Neural-network predictions for real and hypothetical materials

[ML-r2SCAN+rVV10 with HSE06 band edges] 1L-Bi2Te3/Pt3Sn(111) interface (remark: this method failed a lab check): n-type SBH = -0.49 eV
[ML-r2SCAN+rVV10 with HSE06 band edges] 1L-Bi2Se3/Pb(111) interface (remark: this method failed a lab check): n-type SBH = -0.84 eV